Within ML-r²SCAN, monoclinic LiSbS₂ (space group C2/c, no. 15) is found to have a predicted least direct gap with spin-orbit coupling of 0.71 eV.
K6SbO5Cl (space group Pm) was studied in ML-r²SCAN+rVV10, where its predicted least direct gap with spin-orbit coupling equals 2.33 eV.
Within ML-HSE06, tetragonal Cd₂TeSe (space group P4̄m2, no. 115) is found to have a predicted least direct gap with spin-orbit coupling of 1.14 eV.
Within ML-r²SCAN+rVV10, triclinic CuO₄SbH₃I (space group P1̄, no. 2) is found to have a predicted least direct gap with spin-orbit coupling of 1.52 eV.
Within ML-HSE06, orthorhombic C₈H₄N₄O₂Pb (space group C222₁, no. 20) is found to have a predicted least direct gap with spin-orbit coupling of 4.49 eV.
tetragonal CsKSnBr₄ (cesium potassium tin bromide) (space group I4mm, no. 107) was studied in ML-r²SCAN+rVV10, where its predicted least direct gap with spin-orbit coupling equals 1.01 eV.
AgPtGaO4 (space group Imma) was studied in ML-r²SCAN, where its predicted least direct gap with spin-orbit coupling equals 1.34 eV.
Within ML-GW (G₀W₀@r²SCAN), orthorhombic BaNiScH₃ (barium nickel scandium hydride) (space group Cmcm, no. 63) is found to have a predicted least direct gap with spin-orbit coupling of 1.16 eV.
Within ML-r²SCAN, rhombohedral MgAl₂SnO₆ (magnesium aluminum tin oxide) (space group R3, no. 146) is found to have a predicted least direct gap with spin-orbit coupling of 4.44 eV.
trigonal CdSiTeO₆ (space group P3̄1c, no. 163) was studied in ML-HSE06, where its predicted least direct gap with spin-orbit coupling equals 4.59 eV.
Within ML-r²SCAN, triclinic CaSeNO₂ (space group P1̄, no. 2) is found to have a predicted least direct gap with spin-orbit coupling of 3.14 eV.
Sr2SnSe5 (space group P21212) was studied in ML-r²SCAN+rVV10, where its predicted least direct gap with spin-orbit coupling equals 1.14 eV.
orthorhombic ZnFe₂(SO₄)₄ (space group Fdd2, no. 43) was studied in ML-r²SCAN, where its predicted least direct gap with spin-orbit coupling equals 2.07 eV.
Within ML-r²SCAN+rVV10, monoclinic Ga₂P₇AuSe₁₆ (space group P2₁, no. 4) is found to have a predicted least direct gap with spin-orbit coupling of 1.32 eV.
Rb2RaBr4 (space group I-42d) was studied in ML-HSE06, where its predicted least direct gap with spin-orbit coupling equals 5.28 eV.
tetragonal CaSrBiInO₆ (space group P4₂/nnm, no. 134) was studied in ML-HSE06, where its predicted least direct gap with spin-orbit coupling equals 2.53 eV.
Within ML-HSE06, trigonal Rb₄SiTe₇ (space group P31m, no. 157) is found to have a predicted least direct gap with spin-orbit coupling of 1.46 eV.
Within ML-GW (G₀W₀@r²SCAN), trigonal GeBi₂O₂F₁₀ (space group P312, no. 149) is found to have a predicted least direct gap with spin-orbit coupling of 5.76 eV.
Within ML-r²SCAN+rVV10, Tl4HgI6 (space group P4/mnc) is found to have a predicted least direct gap with spin-orbit coupling of 1.46 eV.
triclinic C₁₀H₁₀AuClN₂Se₂ (space group P1̄, no. 2) was studied in ML-r²SCAN+rVV10, where its predicted least direct gap with spin-orbit coupling equals 2.27 eV.
Within ML-HSE06, LaGaH4 (space group C2/m) is found to have a predicted least direct gap with spin-orbit coupling of 1.85 eV.
Within ML-r²SCAN+rVV10, Al2TiS6 (space group C2/c) is found to have a predicted least direct gap with spin-orbit coupling of 1.05 eV.
monoclinic K₂MgNp₂S₆ (potassium magnesium neptunium sulfide) (space group C2/m, no. 12) was studied in ML-HSE06, where its predicted least direct gap with spin-orbit coupling equals 2.60 eV.
Within ML-HSE06, tetragonal KTl₂IrF₆ (potassium thallium iridium fluoride) (space group I4/m, no. 87) is found to have a predicted least direct gap with spin-orbit coupling of 3.01 eV.